Pb4Lu2O7 (No. 111) / ML-r2SCAN meta-GGA / m_dh* 3.75 m0
Li2NpSe3 (No. 65), at 300 K / ML-r2SCAN meta-GGA / median free path of the heat carriers 20.2 nm
film of HfNi2Si2 on GaP(001) / ML-r²SCAN with HSE06 band edges (remark: this method failed a lab check) / Φ_Bp 1.05 eV
Sc4Fe2Sn8TePd6 (No. 156) / ML-r2SCAN meta-GGA / solar absorptance of an opaque sample 44.0 %
AuCa2Rh3Ir3 (No. 12) / ML-r2SCAN meta-GGA / mass per unit volume 12.3 g/cm3
W2O3(VO4)2 (No. 62) / ML-r2SCAN meta-GGA / vib. free energy (600 K) -34 meV atom⁻¹
SrY3Zn2 (P4/mmm) / ML-r2SCAN meta-GGA / Ranganathan–Ostoja-Starzewski anisotropy index 0.40
La8CoNiIr2 (No. 65) / ML-r2SCAN meta-GGA / intensity reflection coefficient at 650 nm 56.4 %